Compound & Theory & Remark & VBO (In0.5625Al0.4375As0.6875P0.3125 relative to InAs0.375P0.625) [eV] \\
\hline
In0.5625Al0.4375As0.6875P0.3125/InP0.625As0.375 heterostructure, (001) orientation, at the in-plane lattice constant of GaAs & ML-HSE06 + spin-orbit coupling & this method failed a lab check & -0.18 \\